ML-r²SCAN predicts that Sc2Fe10As3Se3 [P3m1] has a states at the Fermi level of 0.420 per eV per atom.